ML-r2SCAN gives a neutral Al-site vacancy (V_Al) in cubic ZnAl2O4 in Fd-3m (aluminum-rich environment) a defect formation energy of 13.13 eV.

ML-r²SCAN+rVV10 predicts that a neutral In-site vacancy (V_In) in trigonal InSiSe3 in P-31m (indium-rich environment) has a defect formation energy of 4.28 eV.

ML-r2SCAN gives a neutral Sn-site vacancy (V_Sn) in orthorhombic BaCo5Sn3 in Amm2 (tin-rich environment) a defect formation energy of 1.70 eV.

ML-r2SCAN predicts that a neutral Pt-site vacancy (V_Pt) in tetragonal Li3Pt4Ga in P4/mmm (platinum-rich environment) has a defect formation energy of 1.24 eV.

ML-r²SCAN+rVV10 gives a neutral S-site vacancy (V_S) in triclinic Sr2U3Al2Tl9S17 in P-1 (sulfur-rich environment) a defect formation energy of 2.45 eV.

ML-r2SCAN gives a neutral As-site vacancy (V_As) in monoclinic Gd5As2O10Br in C2/m (arsenic-rich environment) a defect formation energy of 4.24 eV.

ML-r2SCAN predicts that a neutral Ni vacancy in Fe5Ni6Ga in Immm (Ni-rich) has a defect formation energy of 1.67 eV.

ML-r²SCAN+U gives a neutral Ba-site vacancy (V_Ba) in 6H-perovskite Ba3ZnRu2O9 (barium-rich environment) a defect formation energy of 8.71 eV.

ML-r2SCAN predicts that a neutral Y-site vacancy (V_Y) in rhombohedral Y4Hf5N10 in R-3m (yttrium-rich environment) has a defect formation energy of 3.81 eV.

ML-r2SCAN gives a neutral B-site vacancy (V_B) in cubic FeCoAlB in F-43m (boron-rich environment) a defect formation energy of 1.03 eV.

ML-r²SCAN+U gives a neutral W-site vacancy (V_W) in orthorhombic GeW6O18 in Amm2 (tungsten-rich environment) a defect formation energy of 4.68 eV.

ML-r2SCAN gives a neutral Ni vacancy in GaRuNi2 in Amm2 (Ni-rich) a defect formation energy of 0.92 eV.